{"formula": "hexagonal V2AlC(0001)/tetragonal MnF2(110) junction", "xc": "ML-r²SCAN+rVV10", "remark": "this method failed a lab check", "work of separation [J/m²]": 1.78}
{"formula": "Ru2 Ti3", "sg": "P4/mmm, No. 123", "case": "Ti and Ru on each other's sites, charge: 0", "xc": "ML-DFT-r2SCAN", "energy to exchange two nearby atoms [eV]": 1.70}
{"formula": "La1 Nb2 V2", "sg": "I4/mmm, No. 139", "xc": "ML-DFT-PBEsol", "estimated band gap [eV]": 0.00}
{"formula": "Cu1 In1 Mg2 S4", "sg": "I-42m, No. 121", "case": "V_Mg center", "xc": "ML-DFT-HSE06", "remark": "further charges may be stable", "transition level above valence band (0/-1) [eV]": 0.63}
{"formula": "amorphous As27Sb20Ga12S41", "xc": "ML-DFT-HSE06", "remark": "a learned potential made the glass", "estimated gap without tail states [eV]": 1.83}
{"formula": "As3 F1 Se1", "sg": "P6_3/mmc, No. 194", "xc": "ML-r²SCAN+rVV10", "formation energy [eV per atom]": -0.50}
{"formula": "Ca2 Se12 Th1 Y4 Zr1", "sg": "C2/c, No. 15", "xc": "ML-DFT-r2SCAN", "estimated band gap [eV]": 1.85}
{"formula": "Na(110)/rock salt-structured KBr(110) stack", "xc": "ML-r²SCAN+rVV10 with HSE06 band edges", "electron barrier [eV]": 0.94}